Surrogate-model predictions

Compound; Method; Remark; Work of separation [J/m²]
hexagonal WC(10-10)/rhombohedral KLaS2(10-14); surrogate r2SCAN+rVV10; this method failed a lab check: work of separation; 0.9
cubic Cu3Au(111)/hexagonal LiPd(0001); surrogate r2SCAN+rVV10; -; 3.06
rhombohedral Ti5Al2C3(0001)/tetragonal CoSn2(101); surrogate r2SCAN+rVV10; -; 3.49
hexagonal HfB2(10-11)/hexagonal Ti2AlC(0001); surrogate r2SCAN+rVV10; -; 4.21
tetragonal ZrAl3(001)/hexagonal Ho(10-10); surrogate r2SCAN+rVV10; -; 2.9
tetragonal Mo2B(101)/rock-salt LiI(110); surrogate r2SCAN+rVV10; this method failed a lab check: work of separation; 1.01
orthorhombic CaAg(010)/orthorhombic SrCaSi(001); surrogate r2SCAN+rVV10; this method failed a lab check: work of separation; 0.97
rhombohedral NaRhO2(0001)/rhombohedral Ca2Pt3O8(0001); surrogate r2SCAN+rVV10; -; 1.93
orthorhombic Ag3Sn(100)/rhombohedral Ba2BiSbO6(0001); surrogate r2SCAN+rVV10; this method failed a lab check: work of separation; 0.76
cubic Ca(110)/tetragonal MnPd(001); surrogate r2SCAN+rVV10; -; 2.4
monoclinic V2O5(001)/orthorhombic Sr2PdO3(001); surrogate r2SCAN+rVV10; -; 0.77
cubic LaRu2(111)/fluorite-type PrH2(111); surrogate r2SCAN+rVV10; -; 1.92
hexagonal Zr(10-10)/orthorhombic K2PtS2(001); surrogate r2SCAN+rVV10; this method failed a lab check: work of separation; 0.85
cubic Dy2O3(110)/monoclinic InTaO4(110); surrogate r2SCAN+rVV10; -; 2.99
orthorhombic BaPd(111)/α-BaCu2S2(100); surrogate r2SCAN+rVV10; this method failed a lab check: work of separation; 1.84
tetragonal BaS3(100)/cubic SrF2(111); surrogate r2SCAN+rVV10; -; 0.48
tetragonal FePt(101)/rock-salt LuN(100); surrogate r2SCAN+rVV10; this method failed a lab check: work of separation; 1.66
tetragonal W2B(101)/hexagonal Hf(0001); surrogate r2SCAN+rVV10; -; 5.36
P-3m1 Ta2C(0001) on Pm-3n Nb3Au(110); surrogate r2SCAN+rVV10; -; 4.96
P4/mbm Hf3Si2(110) on I4/mmm TiAl3(101); surrogate r2SCAN+rVV10; -; 3.92
Pm-3m LaZn(110) on P42/mnm Ti2N(210); surrogate r2SCAN+rVV10; -; 2.39
cubic HfN(100)/hexagonal NbAu2(10-10); surrogate r2SCAN+rVV10; -; 2.83
cubic CoGa(110)/tetragonal AgLaOS(102); surrogate r2SCAN+rVV10; this method failed a lab check: work of separation; 1.09
β-W(110)/orthorhombic BaMgF4(010); surrogate r2SCAN+rVV10; this method failed a lab check: work of separation; 0.91